Machine-learning estimates, not calculations

When the Pt2Si3(10-10) (P63/mmc)/SnF4(001) (I4/mmm) interface is calculated with estimated r2SCAN+rVV10 (remark: this method failed a lab check: work of separation), the work of separation is 1.18 J/m². When the HfSi(001) (Pnma)/Pm(0001) (P63/mmc) interface is calculated with estimated r2SCAN+rVV10, the work of separation is 2.51 J/m². We ran estimated r2SCAN+rVV10 on the BaNbO3(100) (Pm-3m)/IrSi(011) (Pnma) interface and found that its work of separation is 2.16 J/m². When the SrTl(110) (Pm-3m)/Rb2S(110) (Fm-3m) interface is calculated with estimated r2SCAN+rVV10 (remark: this method failed a lab check: work of separation), the work of separation is 0.79 J/m². When Li(110) on VSi2(0001) (C40 structure) is calculated with estimated r2SCAN+rVV10 (remark: this method has passed no lab check, and failed one on pairs that react), the work of separation is 1.8 J/m². When the Rh(111)–Ta2O5(100) interface is calculated with estimated r2SCAN+rVV10 (remark: this method failed a lab check: a work of adhesion's change between two substrates), the work of separation is 1.25 J/m². We ran estimated r2SCAN+rVV10 on Pm-3m ScAl3(111) on Fm-3m Pb(110) and found that its work of separation is 1.3 J/m². We ran estimated r2SCAN+rVV10 on the SnO2(101) (P42/mnm)/BiVO4(110) (C2/c) interface and found that its work of separation is 1.16 J/m².